Estimated by a model fitted to DFT

At the estimated r²SCAN+rVV10 level, titanium (0001) deposited on cubic zinc sulfide (111)A (remark: this method failed a lab check: work of separation) shows a work of separation of 2.1 J/m².
At the estimated r²SCAN+rVV10 level, zirconium disilicide (010) deposited on ditungsten carbide (101) shows a work of separation of 4.7 J/m².
At the estimated r²SCAN+rVV10 level, I4/mcm Ta2Ni(110) on P63/mmc Re(0001) shows a work of separation of 5.7 J/m².
According to estimated r²SCAN+rVV10, P6/mmm MgB2(10-11) on Fm-3m Au(110) has a work of separation of 2.3 J/m².
At the estimated r²SCAN+rVV10 level, hexagonal niobium nitride (10-10) deposited on lead zirconate (011) (remark: this method failed a lab check: work of separation) shows a work of separation of 1 J/m².
At the estimated r²SCAN+rVV10 level, praseodymium dihydride (111) deposited on rhodium monotelluride (10-11) shows a work of separation of 2.1 J/m².
According to estimated r²SCAN+rVV10, tantalum (100) deposited on scandium monosulfide (100) has a work of separation of 2.1 J/m².
At the estimated r²SCAN+rVV10 level, beryllium sulfide (100) deposited on sodium iodide (100) shows a work of separation of 0.4 J/m².
According to estimated r²SCAN+rVV10, Zr3Ge (100) deposited on NbPd3 (001) has a work of separation of 4 J/m².
According to estimated r²SCAN+rVV10, potassium bromide (100) deposited on ferroelectric orthorhombic hafnium oxide (100) has a work of separation of 0.4 J/m².
At the estimated r²SCAN+rVV10 level, zirconium diboride (0001) deposited on OsAl2 (001) (remark: this method failed a lab check: work of separation) shows a work of separation of 3.9 J/m².
At the estimated r²SCAN+rVV10 level, gold(I) iodide (001) deposited on tetracalcium trialuminate (100) shows a work of separation of 0.3 J/m².
According to estimated r²SCAN+rVV10, titanium (10-10) deposited on titanium disilicide (010) [Fddd] has a work of separation of 4.5 J/m².
At the estimated r²SCAN+rVV10 level, titanium trialuminide (001) deposited on ScNi2 (100) shows a work of separation of 3.7 J/m².
According to estimated r²SCAN+rVV10, sodium (110) deposited on zirconium diselenide (0001) (remark: this method failed a lab check: work of separation) has a work of separation of 1.2 J/m².
At the estimated r²SCAN+rVV10 level, sodium (110) deposited on triiron silicide (110) shows a work of separation of 1.2 J/m².
At the estimated r²SCAN+rVV10 level, P4/nmm BaHCl(001) on P63/mmc Zr2N2S(0001) shows a work of separation of 0.4 J/m².
At the estimated r²SCAN+rVV10 level, P63/mmc Ta4AlC3(0001) on Pm-3m ZrRh3(100) shows a work of separation of 5.9 J/m².
According to estimated r²SCAN+rVV10, Ba(110) on LaGaO3(010) (orthorhombic perovskite structure) (remark: this method failed a lab check: a work of adhesion's change between two substrates) has a work of separation of 2.9 J/m².
According to estimated r²SCAN+rVV10, hafnium diboride (0001) deposited on tantalum disilicide (0001) has a work of separation of 5.2 J/m².
At the estimated r²SCAN+rVV10 level, P6/mmm ThNi2(0001) on Pnma Sr3GeO(100) (remark: this method failed a lab check: work of separation) shows a work of separation of 1.8 J/m².
According to estimated r²SCAN+rVV10, PdGa (111) deposited on Ti3InN (111) has a work of separation of 3.3 J/m².
At the estimated r²SCAN+rVV10 level, ZnO2H2 (001) deposited on boron suboxide (10-11) shows a work of separation of 2.8 J/m².
According to estimated r²SCAN+rVV10, tantalum diarsenide (10-1) deposited on Cu3Al (100) has a work of separation of 1.8 J/m².